Neural-network predictions for materials that may not exist (not calculations):

Q: What does ML-r2SCAN meta-GGA give for Gd2Zn6Ni3Pt in P21/c?
A: The reflectance at a wavelength of 550 nm is 58.3 %.

Q: What does ML-r2SCAN meta-GGA give for CaCu2Ga2 in I4/mmm?
A: The reflectance at a wavelength of 550 nm is 71.3 %.

Q: What does ML-r2SCAN meta-GGA give for Ca2Mg15Pd2 in R-3m?
A: The reflectance at a wavelength of 550 nm is 76.6 %.

Task: estimate the ML-r2SCAN meta-GGA result for YF2In2 in P4/mbm.
Answer: reflectance at a wavelength of 550 nm 59.2 %